In place of calculations or measurements, all entries below give a machine-learned model's estimate of what the named method would yield. Some random noise has been added.

The complex binding energy (sum of the two neutral formation energies minus that of the neutral pair) for interstitial Zr in the first coordination shell of a single Cu interstitial in SnO2, according to ML-HSE06, is about 0.07 eV.
The ML-HSE06 result for the pairing energy (isolated neutral defects minus neutral pair, positive if bound) of a defect pair in zinc-blende GaSb with an interstitial Cl atom next to Bi at a site normally held by Ga is 1.4 eV.
For the nearest-neighbour pair of an interstitial B atom and the Ag_B substitutional defect in BAs (F-43m), the binding energy (separated minus paired, all defects neutral) expected from ML-HSE06 is 1.7 eV.
With ML-HSE06, the binding energy (neutral pair relative to its separate neutral parts, positive if bound) for the nearest-neighbour configuration of O occupying one S site and one Pd atom adsorbed on the sheet in monolayer WS2 is 1.0 eV.
Entry for substitutional F on the Se site directly beside the Br-on-Se substitution in monolayer WSe2: ML-HSE06 neutral complex binding energy = 0.9 eV.
In the case of substitutional vanadium on the In site paired with one Ta atom in place of a host Ga atom at nearest-neighbour distance in InGaAs2 (P-4m2), the pair dissociation energy (energy needed to split the neutral pair into isolated neutral defects) from ML-HSE06 is 0.5 eV.
For the binding energy (energy released when two neutral defects form a neutral pair) of a single Sb atom replacing N immediately neighbouring a single Fe interstitial in BN (P63/mmc), ML-HSE06 yields 0.8 eV.
Density functional theory with ML-HSE06 puts the neutral-pair binding energy (positive when the pair is more stable than its separate neutral parts) for a pair of adjacent defects in ZnTe comprising an extra Ru atom between lattice sites and a vacancy left by a missing Zn atom at 3.19 eV.
The neutral complex binding energy for the F interstitial and B occupying one Hf site on neighbouring sites in HfSiO4 (I41/amd), according to ML-HSE06, is about 2.3 eV.
For a system consisting of a single Cd atom replacing Sn with the Ru_i defect as its nearest neighbour in litharge-type SnO, the ML-HSE06 neutral binding energy (referenced to the two isolated neutral defects, positive if pairing is favoured) is 0.84 eV.
According to ML-HSE06, the neutral binding energy (referenced to the two isolated neutral defects, positive if pairing is favoured) for substitutional Te on the As site paired with the Ni_i defect at nearest-neighbour distance in zinc-blende AlAs equals 0.6 eV.
Evaluating the pair binding strength (energy by which the neutral pair lies below its separate neutral constituents) for the 1NN complex of the Pt_Ce substitutional defect with the O_i defect in fluorite CeO2 with ML-HSE06 gives 0.25 eV.
Evaluating the defect-pair binding energy for wurtzite GaN containing Sb occupying one N site and Ba substituting for Ga as nearest neighbours (remark: all defects neutral) with ML-HSE06 gives -0.1 eV.
This section concerns a single Cr atom replacing Si directly beside Y substituting for N in Si2N2O, whose association energy (energy released on pairing, with all species neutral) in ML-HSE06 is 0.8 eV.
Evaluating the association energy (energy released on pairing, with all species neutral) for an interstitial Na atom adjacent to P occupying one N site in GaN (P63mc) with ML-HSE06 gives 0.9 eV.
